Learned estimates of DFT results for real and hypothetical materials (not simulated directly).

Compound & Functional & Remark & Elastic modulus [GPa] \\
\hline
amorphous Si74Al18Ca8 oxide & ML-r²SCAN+rVV10 & a learned potential made the glass & 71 \\
glassy BaYGaO$_x$ (Ba:Y:Ga = 48:32:20) & ML-r²SCAN+rVV10 & a learned potential made the glass & 59 \\
glassy HfTaSiO$_x$ (Hf:Ta:Si = 59:33:8) & ML-r²SCAN+rVV10 & a learned potential made the glass & 121 \\
glassy MgSnO$_x$ (Mg:Sn = 69:31) & ML-r²SCAN+rVV10 & a learned potential made the glass & 131 \\
glassy Ge–Te–S (9 at.% Ge, 85 at.% Te and 6 at.% S) & ML-r²SCAN+rVV10 & a learned potential made the glass & 19.0 \\
glassy Zr–Si–Te–S (23 at.% Zr, 46 at.% Si, 8 at.% Te and 23 at.% S) & ML-r²SCAN+rVV10 & a learned potential made the glass & 71 \\
glassy Hf-Al-O-N (cation ratio Hf:Al = 81:19, N/(N+O) = 0.07) & ML-r²SCAN+rVV10 & a learned potential made the glass & 157 \\
glassy Pb–S (13 at.% Pb and 87 at.% S) & ML-r²SCAN+rVV10 & a learned potential made the glass & 12.8 \\